Mn15O16 in I41/amd, no. 141 by ML-r2SCAN+U and HSE06 => electronic permittivity 4.73